Learned estimates of DFT results for possibly hypothetical materials (not first-principles results):

According to ML-r2SCAN with HSE06 band edges, ZrPt3 on InAlAs2(001) (remark: this method failed a lab check) has an electron barrier of 0.62 eV.
According to ML-r2SCAN with HSE06 band edges, Nb3Te on β-Ga2O3(010) (remark: this method failed a lab check) has an electron barrier of 0.35 eV.